Values estimated by a neural network for possibly hypothetical materials (not simulated directly):

Ba₂C₂F₃O₆Y (Pbcn, No. 60), Mg_Y center
functional: ML-hybrid DFT (HSE06)
remark: further charges may be stable
(-/0) defect level above the top of the valence band: 1.0 eV

Al₀.₁₈₇₅In₀.₈₁₂₅P/Ga₀.₀₆₂₅In₀.₉₃₇₅P on InP(001)
functional: ML-HSE06 + spin-orbit coupling
remark: this method failed a lab check
valence band discontinuity ΔE_v (positive if higher in In₀.₈₁₂₅Al₀.₁₈₇₅P): -0.1 eV